Surrogate-model predictions

At the estimated r2SCAN+rVV10 level, a film of cubic FeCo(110) on trigonal BaMg2Bi2(10-11) (remark: this method failed a lab check: work of separation) shows a work of separation of 1.55 J/m².
At the estimated r2SCAN+rVV10 level, a film of rhombohedral Bi2Te2Se(0001) on α-Li2O(111) shows a work of separation of 0.27 J/m².